Neural-network predictions for materials that may not exist (not calculations).

When monoclinic Tl2Cr2SnSe6 (#12) is calculated with ML-r2SCAN+rVV10, the estimated band gap is 0.34 eV.

When the Mo(Br) alloy at 900 K is calculated with ML-r²SCAN, the Gibbs free energy of grain boundary segregation is -1.69 eV.